Machine-learning estimates, not calculations

Q: What does ML-r²SCAN+rVV10 give for orthorhombic AuSn4(010) covered by monoclinic TaAs2(20-1)?
A: The work of separation is 0.99 J/m².